Estimates for ideal, clean interfaces

According to surrogate r2SCAN+rVV10, TaAs (001) [I4_1md] deposited on PtSi (100) [Pnma] has an ideal work of separation of 2.64 J m-2.
According to surrogate r2SCAN+rVV10, PtIn2 (111) [Fm-3m] deposited on HfC (100) [Fm-3m] has an ideal work of separation of 1.37 J m-2.
At the surrogate r2SCAN+rVV10 level, PdHg (111) [P4/mmm] deposited on TaN (100) [Fm-3m] shows an ideal work of separation of 1.94 J m-2.
According to surrogate r2SCAN+rVV10, Im-3m Na(110) on P63/mcm Mn5Ge3(10-10) has an ideal work of separation of 1.17 J m-2.
At the surrogate r2SCAN+rVV10 level, the Al (001)/TaN-terminated Ta2N (10−11) interface (remark: this method has passed no lab check, and failed one on pairs that react) shows an ideal work of separation of 2.45 J m-2.
At the surrogate r2SCAN+rVV10 level, Mo5Ge3 (100) [I4/mcm] deposited on Au (111) [Fm-3m] shows an ideal work of separation of 2.33 J m-2.
According to surrogate r2SCAN+rVV10, Fd-3m PrPt2(110) on Immm Na2PtO2(010) (remark: this method failed a lab check: work of separation) has an ideal work of separation of 1.51 J m-2.
At the surrogate r2SCAN+rVV10 level, P21/m TaSe3(10-1) on P63/mmc PdTe(0001) shows an ideal work of separation of 0.44 J m-2.
According to surrogate r2SCAN+rVV10, WC (10-10) [P-6m2] deposited on ZrRh3 (100) [Pm-3m] has an ideal work of separation of 5.81 J m-2.
At the surrogate r2SCAN+rVV10 level, Nb5Te4 (110) [I4/m] deposited on Ru (10-10) [P6_3/mmc] shows an ideal work of separation of 2.55 J m-2.
According to surrogate r2SCAN+rVV10, Fm-3m Al(100) on Pm-3m Ti3AlN(110) has an ideal work of separation of 3.67 J m-2.
According to surrogate r2SCAN+rVV10, CsN3 (100) [I4/mcm] deposited on La2O3 (0001) [P-3m1] has an ideal work of separation of 0.51 J m-2.
At the surrogate r2SCAN+rVV10 level, YGe3 (010) [Cmcm] deposited on LaPt2 (111) [Fd-3m] shows an ideal work of separation of 2.82 J m-2.
At the surrogate r2SCAN+rVV10 level, LiZn (100) [Fd-3m] deposited on NaF (100) [Fm-3m] (remark: this method failed a lab check: work of separation) shows an ideal work of separation of 0.44 J m-2.
According to surrogate r2SCAN+rVV10, Pmc21 InGaN2(010) [wurtzite (10-10)] on Pnma Cs2S(001) has an ideal work of separation of 0.84 J m-2.
According to surrogate r2SCAN+rVV10, Co (0001) [P6_3/mmc] deposited on SrGa4 (103) [I4/mmm] has an ideal work of separation of 2.75 J m-2.
According to surrogate r2SCAN+rVV10, PdCoO2 (01-12) [R-3m] deposited on Na3AgO2 (110) [Ibam] (remark: this method failed a lab check: work of separation) has an ideal work of separation of 1.14 J m-2.
At the surrogate r2SCAN+rVV10 level, Cu(001) on ZrSi(111) (FeB structure) (remark: this method has passed no lab check, and failed one on pairs that react) shows an ideal work of separation of 2.87 J m-2.
According to surrogate r2SCAN+rVV10, R-3m Ca2PI(10-14) on C2/c Li3TaO4(001) has an ideal work of separation of 0.86 J m-2.
At the surrogate r2SCAN+rVV10 level, Er2O2Se (01-11) [P-3m1] deposited on CeO2 (110) [Fm-3m] shows an ideal work of separation of 1.08 J m-2.
According to surrogate r2SCAN+rVV10, IrO2 (101) [P4_2/mnm] deposited on YPt2 (111) [Fd-3m] has an ideal work of separation of 4.63 J m-2.
At the surrogate r2SCAN+rVV10 level, P-3m1 Co2AlSi2(0001) on Fm-3m K2PtCl6(110) (remark: this method failed a lab check: work of separation) shows an ideal work of separation of 0.4 J m-2.
According to surrogate r2SCAN+rVV10, I4/mcm V5Si3(100) on Cmcm CrB(010) has an ideal work of separation of 5.14 J m-2.
According to surrogate r2SCAN+rVV10, YAg (110) [Pm-3m] deposited on MgSiN2 (010) [Pna2_1] (remark: this method failed a lab check: work of separation) has an ideal work of separation of 1.85 J m-2.
According to surrogate r2SCAN+rVV10, Pm-3m SrHg(110) on P63/mmc Pt2B(0001) has an ideal work of separation of 2.82 J m-2.
According to surrogate r2SCAN+rVV10, CuSe2 (101) [Pnnm] deposited on ThS2 (100) [Pnma] (remark: this method failed a lab check: work of separation) has an ideal work of separation of 0.29 J m-2.
According to surrogate r2SCAN+rVV10, I4/mmm NbGa3(112) on Pnma Ru4Si3(001) has an ideal work of separation of 3.47 J m-2.
At the surrogate r2SCAN+rVV10 level, Ni (100) [Fm-3m] deposited on Pt2Si (101) [I4/mmm] shows an ideal work of separation of 3.34 J m-2.
At the surrogate r2SCAN+rVV10 level, P63/mmc TiSe(10-10) on P-6m2 NbN(10-11) shows an ideal work of separation of 2.03 J m-2.
According to surrogate r2SCAN+rVV10, Nb2B3 (111) [Cmcm] deposited on MoB (001) [I4_1/amd] has an ideal work of separation of 3.92 J m-2.
At the surrogate r2SCAN+rVV10 level, NbTe4 (100) [P4/mcc] deposited on Ti5Si4 (101) [P4_12_12] shows an ideal work of separation of 1.83 J m-2.
At the surrogate r2SCAN+rVV10 level, AgScO2 (01-12) [R-3m] deposited on ZnSnSb2 (100) [I-42d] shows an ideal work of separation of 0.37 J m-2.